Machine-learning estimates, not calculations

{"compound": "monoclinic HfO2", "space_group": "P21/c", "system": "Mn_Hf–F_i complex", "method": "ML-estimated DFT-HSE06", "E_b ((Mn_Hf-F_i)^+ formed from Mn_Hf^+ + F_i^0, positive means attraction) [eV]": 0.54}
{"compound": "GaN", "space_group": "P63mc", "system": "Re migration by the vacancy mechanism, wurtzite, on Ga's site, paired with a vacancy of Ga, charge -3", "method": "estimated DFT-r2SCAN", "migration barrier [eV]": 2.47}
{"compound": "wurtzite AlN", "system": "Ca_Al–N_i complex", "method": "ML-predicted DFT-HSE06", "remark": "shallow levels aren't counted", "(2-/4-) charge transition level below the CBM [eV]": 0.28}
{"compound": "4H-SiC", "space_group": "P63mc", "system": "diffusion of Si-site Fe via Si vacancies, neutral charge state", "method": "estimated DFT-r2SCAN", "migration barrier [eV]": 4.84}